# Neural-network predictions for possibly hypothetical materials

formula, space group, system, functional, E_vac − E_VBM [eV]
PdS2O5, C2/c, (010) surface, ML-r²SCAN+rVV10, 6.31
monoclinic Ag3SF, "P21/c, no. 14", (001) surface plane, ML-DFT (r2SCAN), 5.85
Pb5SeS4, C2/m, (11-1) surface, ML-r²SCAN+rVV10, 4.61
Zn2BeO3, P42/mnm, (100) surface, ML-DFT (r2SCAN), 6.29